Estimates, from a fitted model

Columns: ML-estimated band gap energy [eV]; ML-estimated thermal conductivity λ [W/(cm K)]; ML-estimated highest phonon frequency [cm⁻¹]; ML-estimated Debye temperature [K]; ML-estimated shear modulus [GPa]
Al₄As₈K₉Rb₃, 1.36 0.0083 380 194 10
Rb4Re6Se13, 0.65 0.0144 280 150 15
FeCl2.98Br0.02, 2.21 0.0197 380 210 11
Cd₀.₇₅Zn₀.₂₅O, 2.53 0.051 420 352 47
K₂As₀.₅GeP₁.₅, 1.53 0.0156 410 226 11
BiCoS, 0.14 0.0330 360 289 52
Ba3BiS3F3, 1.92 0.0101 360 239 26
B₄CsH₂₂Mn₂Ta, 3.86 0.0170 2600 283 11
Cs2BiI0.66AgBr5.34, 2.23 0.00308 170 134 9
Na2Sn2Mg3S8, 2.71 0.0143 390 288 20
S₀.₁₆Se₁.₈₄W, 1.65 0.223 370 238 38
AlFeLiO₃, 3.01 0.0446 720 644 72
Ag₃B₃S₁₀, 2.50 0.0134 940 212 11
Al₃O₁₄PSi₂Sr₃, 7.05 0.0180 1100 563 55
BaH₃LiNi (No. 194), 1.91 0.0380 1100 335 28
Sn₃P₀.₉Sb₀.₁O₅F, 3.45 0.0157 1000 221 15
Ag₃Ga₃GeSe₈, 1.87 0.0054 300 200 18
Bi₆Cl₁₈CrK₂, 2.05 0.0056 310 154 9
Be₀.₀₆Zn₀.₉₄O, 3.41 0.160 650 441 47
La₄O₆S₆Si₃, 4.22 0.0218 840 337 37
HfS₁.₈Te₀.₂, 1.11 0.0351 340 224 26
CeGeMo₂O₉, 2.36 0.0215 980 362 37
SnH5CI2.1Br0.9N2, 1.79 0.0106 2900 148 5.5
CuDy₂H₄O₁₂S₂, 3.54 0.0224 2700 392 31
AlCdGaHg₄Te₈, 0.91 0.0057 310 148 15
AgAsBaS₂, 1.95 0.0061 340 215 21
AgBaCl₃O₉, 4.47 0.0080 1100 217 10
KCa2BF2O3, 6.85 0.0208 1300 422 29
Nd₀.₈Dy₁.₂S₃, 2.40 0.0153 340 289 38
Rb₂Zr₀.₁Ti₀.₉Cu₂S₄, 2.15 0.0120 420 260 21
Yb₂Ti₁.₉V₀.₁O₇, 3.43 0.0263 780 520 100
Ho₂VFe₀.₉₅In₀.₀₅O₆, 1.11 0.0231 690 422 66